A fitted model's guesses for real and hypothetical materials (not first-principles results)

According to ML-HSE06 + SOC, the interface of GaP$_{0.125}$As$_{0.875}$ with In$_{0.25}$Ga$_{0.75}$As$_{0.3125}$P$_{0.6875}$ on GaAs(001) (remark: this method failed a lab check) has a hole barrier from the first layer into the second of 0.22 eV.

At the ML-HSE06 + SOC level, the interface of ZnSe$_{0.75}$S$_{0.25}$ with Al$_{0.3125}$Ga$_{0.6875}$As$_{0.625}$P$_{0.375}$ on GaAs(001) (remark: this method failed a lab check) shows a hole barrier from the first layer into the second of -0.74 eV.

At the ML-HSE06 + SOC level, In0.75Al0.0625Ga0.1875As/Al0.3125Ga0.6875Sb on InSb(001) (remark: this method failed a lab check) shows a hole barrier from the first layer into the second of -0.20 eV.

At the ML-HSE06 + SOC level, the interface of InAs$_{0.6875}$P$_{0.25}$Sb$_{0.0625}$ with In$_{0.25}$Al$_{0.25}$Ga$_{0.5}$Sb on InAs(001) (remark: this method failed a lab check) shows a hole barrier from the first layer into the second of -0.60 eV.

At the ML-HSE06 + SOC level, the interface of GaSb with Ga$_{0.125}$Al$_{0.875}$Sb on In$_{0.0625}$Ga$_{0.9375}$As(001) (remark: this method failed a lab check) shows a hole barrier from the first layer into the second of 0.42 eV.

According to ML-HSE06 + SOC, the interface of ZnSe$_{0.75}$S$_{0.25}$ with AlP$_{0.3125}$As$_{0.6875}$ on Ge(110) (remark: this method failed a lab check) has a hole barrier from the first layer into the second of -0.52 eV.

At the ML-HSE06 + SOC level, AlAs0.25P0.75/AlAs on GaAs0.5625P0.4375(110) (remark: this method failed a lab check) shows a hole barrier from the first layer into the second of -0.46 eV.

At the ML-HSE06 + SOC level, In0.5625Al0.4375As/In0.125Al0.6875Ga0.1875As0.5625Sb0.4375 on GaAs(001) (remark: this method failed a lab check) shows a hole barrier from the first layer into the second of -0.40 eV.

According to ML-HSE06 + SOC, the interface of Ge$_{0.03125}$Si$_{0.96875}$ with Si on Ge(001) (remark: this method failed a lab check) has a hole barrier from the first layer into the second of 0.01 eV.

According to ML-HSE06 + SOC, the interface of In$_{0.375}$Ga$_{0.625}$As$_{0.25}$P$_{0.75}$ with GaP$_{0.875}$As$_{0.125}$ on GaAs(001) (remark: this method failed a lab check) has a hole barrier from the first layer into the second of -0.06 eV.

According to ML-HSE06 + SOC, the interface of In$_{0.5}$Al$_{0.5}$As$_{0.5625}$Sb$_{0.4375}$ with AlSb on GaSb(001) (remark: this method failed a lab check) has a hole barrier from the first layer into the second of -0.10 eV.

At the ML-HSE06 + SOC level, the interface of Ge$_{0.1875}$Si$_{0.8125}$ with Ge on Si$_{0.75}$Ge$_{0.25}$(110) (remark: this method failed a lab check) shows a hole barrier from the first layer into the second of -0.85 eV.

At the ML-HSE06 + SOC level, the interface of CdS with InP$_{0.3125}$As$_{0.6875}$ on CdSe(001) (remark: this method failed a lab check) shows a hole barrier from the first layer into the second of -1.07 eV.

At the ML-HSE06 + SOC level, the interface of Ga$_{0.75}$In$_{0.25}$As with In$_{0.1875}$Ga$_{0.8125}$P$_{0.5}$Sb$_{0.5}$ on GaAs(001) (remark: this method failed a lab check) shows a hole barrier from the first layer into the second of -0.38 eV.

According to ML-HSE06 + SOC, the interface of Si$_{0.125}$Ge$_{0.875}$ with ZnSe$_{0.5625}$S$_{0.4375}$ on Ge(001) (remark: this method failed a lab check) has a hole barrier from the first layer into the second of 1.54 eV.

At the ML-HSE06 + SOC level, the interface of Ge$_{0.1875}$Si$_{0.8125}$ with Ge$_{0.8125}$Si$_{0.1875}$ on GaAs(001) (remark: this method failed a lab check) shows a hole barrier from the first layer into the second of -0.34 eV.